Surrogate-model predictions for possibly hypothetical materials (not first-principles results)

compound  symmetry  method  r2SCAN-calculated average linear thermal expansivity at T = 300 K [×10⁻⁶ K⁻¹]
Co2Tc3  I4/mmm  ML-r2SCAN, quasi-harmonic to first order  7.8
SrMg(TeO3)2  P21/c  ML-r2SCAN, quasi-harmonic to first order  13.6